Task: estimate the ML-r2SCAN+rVV10 result for Mg$_3$OSe$_2$ [P1, #1].
Answer: mean lattice thermal conductivity with one isotope of each element at 300 K by the Boltzmann equation in r2SCAN 4.2 W/(m K)

Q: What does ML-r2SCAN+rVV10 give for Cd$_4$Se$_3$S [I$\bar{4}$2m, #121] (temperature: 300)?
A: The mean lattice thermal conductivity with one isotope of each element at 300 K by the Boltzmann equation in r2SCAN is 6.1 W/(m K).

Q: What does ML-DFT-r2SCAN give for Cs4CaSnSb2Te2 [Pccm] (temperature: 300)?
A: The mean lattice thermal conductivity with one isotope of each element at 300 K by the Boltzmann equation in r2SCAN is 0.41 W/(m K).

Task: estimate the ML-DFT-r2SCAN result for Ag$_2$Ga$_2$SiS$_6$ [Cc, #9] (absolute temperature 300 K).
Answer: isotopically pure lattice thermal conductivity 0.85 W/(m K)

Task: estimate the ML-DFT-r2SCAN result for Zn$_2$TePt$_2$SeO$_{12}$ [P3, #143] (absolute temperature 300 K).
Answer: isotopically pure lattice thermal conductivity 8.3 W/(m K)

Task: estimate the ML-r2SCAN+rVV10 result for Be$_4$TeSe$_3$ [P$\bar{6}$, #174].
Answer: mean lattice thermal conductivity with one isotope of each element at 300 K by the Boltzmann equation in r2SCAN 63 W/(m K)

Q: What does ML-DFT-r2SCAN give for AgCdSbSe$_4$ [I$\bar{4}$, #82] (absolute temperature 300 K)?
A: The isotopically pure lattice thermal conductivity is 1.23 W/(m K).

Q: What does ML-DFT-r2SCAN give for monoclinic N₃PZr [C2/c, no. 15] (at a temperature of 300 K)?
A: The isotopically pure lattice thermal conductivity is 8.7 W/(m K).

Q: What does ML-DFT-r2SCAN give for Ti$_4$Co$_4$Ir$_3$RhSe$_{16}$ [Cc, #9] (absolute temperature 300 K)?
A: The isotopically pure lattice thermal conductivity is 2.69 W/(m K).

Task: estimate the ML-DFT-r2SCAN result for CuIn5S8 [F-43m] (at 300 K).
Answer: isotopically pure lattice thermal conductivity 3.8 W/(m K)

Q: What does ML-DFT-r2SCAN give for CdAg$_2$P$_4$O$_{12}$ [P4/nbm, #125] (absolute temperature 300 K)?
A: The isotopically pure lattice thermal conductivity is 1.45 W/(m K).

Q: What does ML-DFT-r2SCAN give for Ag2CaO2 [P41212] (temperature: 300)?
A: The mean lattice thermal conductivity with one isotope of each element at 300 K by the Boltzmann equation in r2SCAN is 2.79 W/(m K).

Task: estimate the ML-r2SCAN+rVV10 result for Rb3Ra3GeAs5 [P-1] (at 300 K).
Answer: isotopically pure lattice thermal conductivity 0.56 W/(m K)

Task: estimate the ML-DFT-r2SCAN result for CsSrInGa$_2$Sb$_6$ [P2$_1$/c, #14] (temperature: 300).
Answer: mean lattice thermal conductivity with one isotope of each element at 300 K by the Boltzmann equation in r2SCAN 0.85 W/(m K)

Task: estimate the ML-r2SCAN+rVV10 result for MoTeSe [P$\bar{3}$m1, #164].
Answer: mean lattice thermal conductivity with one isotope of each element at 300 K by the Boltzmann equation in r2SCAN 24.0 W/(m K)

Q: What does ML-DFT-r2SCAN give for CoIn$_2$GaO$_6$ [C2/m, #12]?
A: The mean lattice thermal conductivity with one isotope of each element at 300 K by the Boltzmann equation in r2SCAN is 12.9 W/(m K).

Task: estimate the ML-r2SCAN+rVV10 result for Zn$_3$CdTe$_4$ [P$\bar{4}$3m, #215].
Answer: mean lattice thermal conductivity with one isotope of each element at 300 K by the Boltzmann equation in r2SCAN 8.0 W/(m K)

Task: estimate the ML-DFT-r2SCAN result for SrAl$_2$O$_4$ [P2$_1$/c, #14] (absolute temperature 300 K).
Answer: isotopically pure lattice thermal conductivity 2.25 W/(m K)

Q: What does ML-r2SCAN+rVV10 give for KScTe$_2$ [Fd$\bar{3}$m, #227] (absolute temperature 300 K)?
A: The isotopically pure lattice thermal conductivity is 2.15 W/(m K).

Q: What does ML-DFT-r2SCAN give for Mo$_3$Sb$_2$P$_5$ [I$\bar{4}$3m, #217] (absolute temperature 300 K)?
A: The isotopically pure lattice thermal conductivity is 19.9 W/(m K).

Q: What does ML-DFT-r2SCAN give for Sc$_2$(HfN$_2$)$_3$ [R$\bar{3}$c, #167] (absolute temperature 300 K)?
A: The isotopically pure lattice thermal conductivity is 8.3 W/(m K).

Q: What does ML-r2SCAN+rVV10 give for FeH$_{28}$WC$_{30}$O$_8$ [P$\bar{4}$, #81] (absolute temperature 300 K)?
A: The isotopically pure lattice thermal conductivity is 1.40 W/(m K).

Q: What does ML-r2SCAN+rVV10 give for CeOTe [P4/nmm, #129]?
A: The mean lattice thermal conductivity with one isotope of each element at 300 K by the Boltzmann equation in r2SCAN is 5.2 W/(m K).

Q: What does ML-r2SCAN+rVV10 give for In$_3$SiAg$_5$Te$_5$Se$_4$ [P1, #1]?
A: The mean lattice thermal conductivity with one isotope of each element at 300 K by the Boltzmann equation in r2SCAN is 0.42 W/(m K).

Task: estimate the ML-r2SCAN+rVV10 result for Mn20Te15Se3S2 [R3m] (at 300 K).
Answer: isotopically pure lattice thermal conductivity 1.55 W/(m K)

Task: estimate the ML-DFT-r2SCAN result for Na4MgAlAs3 [P21/c] (at 300 K).
Answer: isotopically pure lattice thermal conductivity 1.07 W/(m K)

Q: What does ML-DFT-r2SCAN give for KBaB3O6 [P6322]?
A: The mean lattice thermal conductivity with one isotope of each element at 300 K by the Boltzmann equation in r2SCAN is 1.42 W/(m K).

Task: estimate the ML-DFT-r2SCAN result for Ru$_7$PtW$_9$S$_{16}$O$_{24}$ [P$\bar{3}$m1, #164] (absolute temperature 300 K).
Answer: isotopically pure lattice thermal conductivity 14.7 W/(m K)

Q: What does ML-r2SCAN+rVV10 give for Mg$_2$NCl [I4$_1$/amd, #141]?
A: The mean lattice thermal conductivity with one isotope of each element at 300 K by the Boltzmann equation in r2SCAN is 10.1 W/(m K).

Q: What does ML-DFT-r2SCAN give for HfTeIrO$_6$ [P2$_1$/c, #14] (absolute temperature 300 K)?
A: The isotopically pure lattice thermal conductivity is 5.5 W/(m K).

Q: What does ML-r2SCAN+rVV10 give for Na2In3SnTe7As [Cm]?
A: The mean lattice thermal conductivity with one isotope of each element at 300 K by the Boltzmann equation in r2SCAN is 0.44 W/(m K).

Task: estimate the ML-DFT-r2SCAN result for MgTaNbO$_6$ [P4/mmm, #123].
Answer: mean lattice thermal conductivity with one isotope of each element at 300 K by the Boltzmann equation in r2SCAN 5.7 W/(m K)